Calculated results with some random noise added

Compound, Symmetry, Case, Method, Remark, Energy barrier for three-dimensional migration [eV]
cubic CaF₂, Fm-3m, "interstitial ruthenium diffusion, fluorite-type, charge state +1, unpaired electrons: 3", approximate HSE06, "1 of the search's elastic bands or relaxations gave no result, which could hide a lower path; r2SCAN's barrier changed by -0.36 eV from the smaller supercell to the larger, so it may not be converged in the cell's size", 2.3